Output of a DFT surrogate for possibly hypothetical materials:

Task: estimate the ML model of a dielectric-dependent hybrid + SOC result for the K0.5Ag0.5TaO3–Ba0.5Sr0.5TiO3 heterointerface, strained to Sr0.5Ca0.5TiO3 (001) (remark: this method failed a lab check).
Answer: hole barrier from the first layer into the second 0.00 eV

Task: estimate the ML-DFT-r2SCAN result for the (01-11) facet of calcium beryllium arsenide (CaBe2As2) in P-3m1, No. 164.
Answer: ionization potential 3.91 eV

Q: What does ML-DFT-r2SCAN give for Sc2ZrPd4Al in R-3m?
A: The predicted band gap is 0.00 eV.

Q: What does ML-r²SCAN+rVV10 give for potassium lanthanum plutonium sulfide (K3La2PuS6) in C2/m, No. 12?
A: The bulk modulus is 41.1 GPa.

Q: What does ML-DFT-r2SCAN give for the Mg-Rh-Ga compound Mg5Rh6Ga in Immm, No. 71?
A: The shear modulus is 74 GPa.

Q: What does ML-DFT-r2SCAN give for In5Au2 in C2/c?
A: The resistivity at 300 K is 23.3 μΩ cm.

Q: What does ML-r²SCAN+rVV10 with HSE06 band edges give for Cu(001)/YVO4(110) (zircon structure)?
A: The electron barrier is 0.32 eV.

Task: estimate the ML-r²SCAN with hybrid band edges result for amorphous Hf0.6Al0.4O0.72N0.72 on GaN (remark: a learned potential made the glass; this method failed a lab check).
Answer: electron barrier 1.05 eV

Task: estimate the ML-r²SCAN+rVV10 result for rubidium potassium gold arsenide (RbK2Au3As2) in R-3m, No. 166.
Answer: shear modulus 14.1 GPa

Task: estimate the ML-r²SCAN+rVV10 result for amorphous B2O3–P2O5 (69 mol% B2O3, 31 mol% P2O5) (remark: a learned potential made the glass).
Answer: density 2.20 g/cm³

Task: estimate the ML-r²SCAN+rVV10 result for monolayer MoSe2 on PdTe2.
Answer: unrelaxed work of separation 0.29 J/m²

Task: estimate the ML-r²SCAN+rVV10 result for amorphous Sb49Te25Ga26 (remark: a learned potential made the glass).
Answer: Young's modulus 36.0 GPa

Q: What does ML-r²SCAN+rVV10 give for SrTiN2(001) [P4/nmm] deposited on La3TaO7(100) [Cmcm] (remark: this method failed a lab check)?
A: The work of separation is 1.21 J/m².

Q: What does ML-DFT-r2SCAN give for Bi in dilute solid solution in Nb in Im-3m, No. 229?
A: The heat of solution from its element is -0.11 eV.

Task: estimate the ML-DFT-r2SCAN result for yttrium titanium tantalum oxide (YTiTaO6) in I4/m, No. 87.
Answer: hole mass 2.54 m_e

Q: What does ML-r²SCAN+rVV10 with HSE06 band edges give for Sb2Se3(100) [Pnma] covered by AlN(10-10) [P6_3mc]?
A: The valence offset (film less substrate) is -1.29 eV.

Task: estimate the ML-DFT-r2SCAN result for RuO2 on ZnS(110).
Answer: interface energy 0.17 J/m²

Task: estimate the ML-DFT-HSE06 result for the (100) facet of strontium calcium zinc antimonide (SrCaZnSb2) in Cmc2_1, No. 36 (from the bulk band edges).
Answer: ionization potential 3.84 eV

Task: estimate the ML-r²SCAN+rVV10 result for Ga(010) on LaGaO3(100) (orthorhombic perovskite structure) (remark: this method failed a lab check).
Answer: work of separation 1.22 J/m²

Q: What does ML-r²SCAN+U give for usovite-type Ba2CaCoF14V2?
A: The shear modulus is 28.3 GPa.

Task: estimate the ML-r²SCAN+U result for the (110) facet of copper nickel molybdenum oxide (Cu2Ni2Mo3O12) in Pnma, No. 62.
Answer: surface energy 0.52 J/m²

Task: estimate the ML-DFT-r2SCAN result for O7SrTe2 in Imma, No. 74.
Answer: mean electron effective mass 0.42 electron masses

Task: estimate the ML-r²SCAN+rVV10 result for NdSe2(100) [P2_1/c] deposited on CuSbS2(001) [Pnma] (remark: this method failed a lab check).
Answer: work of separation 0.55 J/m²

Q: What does ML-r²SCAN+rVV10 give for single-layer PtTe2/TaC(100)?
A: The unrelaxed work of separation is 0.96 J/m².